Machine-learning estimates, not calculations

| Formula | Functional | Remark | Result |
|---|---|---|---|
| face-centered cubic Ni (110) on top of SiO₂ (110) [I4̄2d] | estimated r2SCAN+rVV10 | this method failed a lab check: work of separation | interface separation energy 2 J m-2 |
| P63/mmc Cd(10-10) on C2/c BiVO4(110) | estimated r2SCAN+rVV10 | this method failed a lab check: work of separation | interface separation energy 0.6 J m-2 |
| Fm-3m Ni(110) on Fm-3m Co(100) | estimated r2SCAN+rVV10 | - | interface separation energy 4.5 J m-2 |
| Pnma NdGaO3(001) on Fd-3m Si(110) | estimated r2SCAN+rVV10 | - | interface separation energy 2.1 J m-2 |
| Fd-3m LaRh2(110) on Fm-3m La(100) | estimated r2SCAN+rVV10 | - | interface separation energy 3.4 J m-2 |
| CsCl-type NdHg (100) on top of cubic Ir (111) | estimated r2SCAN+rVV10 | - | interface separation energy 3.9 J m-2 |
| Cmc21 Cs2S3(010) on P-3m1 La2O2S(01-11) | estimated r2SCAN+rVV10 | - | interface separation energy 0.3 J m-2 |
| orthorhombic Hf₃AlN (021) on top of tetragonal HfH₂ (101) | estimated r2SCAN+rVV10 | - | interface separation energy 3 J m-2 |
| tetragonal NbAs (001) on top of tetragonal ZrSiS (001) | estimated r2SCAN+rVV10 | - | interface separation energy 3 J m-2 |
| cuprite Cu₂O (110) on top of tetragonal PtS (101) | estimated r2SCAN+rVV10 | - | interface separation energy 1.4 J m-2 |
| P6322 Ni3N(10-11) on P42/mnm MgF2(100) | estimated r2SCAN+rVV10 | this method failed a lab check: work of separation | interface separation energy 0.8 J m-2 |
| orthorhombic Cu₃Ge (001) on top of bcc Cs (110) | estimated r2SCAN+rVV10 | - | interface separation energy 1 J m-2 |
| tetragonal Bi₂O₂Te (112) on top of tetragonal BaMoO₄ (101) | estimated r2SCAN+rVV10 | - | interface separation energy 0.7 J m-2 |
| cubic LuS (100) on top of orthorhombic PdGe (011) | estimated r2SCAN+rVV10 | - | interface separation energy 1.8 J m-2 |
| tetragonal Ca₄Sb₂O (001) on top of orthorhombic SrSi₆N₈ (100) | estimated r2SCAN+rVV10 | - | interface separation energy 1.7 J m-2 |
| rhombohedral MoB₂ (101̄1) on top of orthorhombic CaSO₄ (100) | estimated r2SCAN+rVV10 | this method failed a lab check: work of separation | interface separation energy 0.8 J m-2 |
| tetragonal ZrH₂ (112) on top of α-Al (110) | estimated r2SCAN+rVV10 | - | interface separation energy 2 J m-2 |
| cubic LaSn₃ (110) on top of hexagonal Ru (0001) | estimated r2SCAN+rVV10 | - | interface separation energy 2.7 J m-2 |
| Fe(110) on LiF(001) (rock salt structure) | estimated r2SCAN+rVV10 | this method failed a lab check: a work of adhesion's change between two substrates | work of interfacial separation per unit area 0.4 J m-2 |
| WC-type MoP (0001) on top of orthorhombic CaZrO₃ (010) | estimated r2SCAN+rVV10 | this method failed a lab check: work of separation | interface separation energy 2.3 J m-2 |
| I4/m Ti5Se4(110) on I23 Bi12SiO20(110) | estimated r2SCAN+rVV10 | this method failed a lab check: work of separation | interface separation energy 1.4 J m-2 |
| Pm-3m CoGa(111) on P-62m CaAgAs(0001) | estimated r2SCAN+rVV10 | this method failed a lab check: work of separation | interface separation energy 1.9 J m-2 |
| cubic RhSi (111) on top of trigonal CaMg₂As₂ (0001) | estimated r2SCAN+rVV10 | this method failed a lab check: work of separation | interface separation energy 1.9 J m-2 |
| trigonal Sc₂C (0001) on top of tetragonal PrOBr (001) | estimated r2SCAN+rVV10 | this method failed a lab check: work of separation | interface separation energy 0.9 J m-2 |
| Ir (111) on N-terminated Ta₂N (1̄21̄1) | estimated r2SCAN+rVV10 | this method has passed no lab check, and failed one on pairs that react | work of interfacial separation per unit area 4.4 J m-2 |
| half-Heusler ThNiSn (110) on top of tetragonal CuInS₂ (110) | estimated r2SCAN+rVV10 | - | interface separation energy 1.7 J m-2 |
| cubic YIr₂ (111) on top of monoclinic SrAl₄O₇ (100) | estimated r2SCAN+rVV10 | this method failed a lab check: work of separation | interface separation energy 1.8 J m-2 |
| hexagonal InN (112̄0) on top of monoclinic NdSe₂ (100) | estimated r2SCAN+rVV10 | - | interface separation energy 1.4 J m-2 |
| β-W (100) on top of tetragonal HgI₂ (001) | estimated r2SCAN+rVV10 | this method failed a lab check: work of separation | interface separation energy 1.6 J m-2 |
| trigonal SiTe₂ (0001) on top of marcasite-type CuSe₂ (101) | estimated r2SCAN+rVV10 | - | interface separation energy 0.3 J m-2 |
| hexagonal ZnO (0001)A on top of SiC (111)A [F4̄3m] | estimated r2SCAN+rVV10 | - | interface separation energy 5.7 J m-2 |
| tetragonal Na₂HgO₂ (001) on top of orthorhombic Si₂CN₄ (100) | estimated r2SCAN+rVV10 | - | interface separation energy 1.2 J m-2 |